Learned estimates of DFT results for possibly hypothetical materials (not simulated directly):

Calculations on Ca₆RuOs₂ (P2₁/c, monoclinic) with ML-r2SCAN yield an estimated energy gap of 0.00 eV. With ML-r²SCAN+rVV10, we obtain for S₈Bi (I4/mmm, tetragonal) an estimated energy gap of 0.00 eV.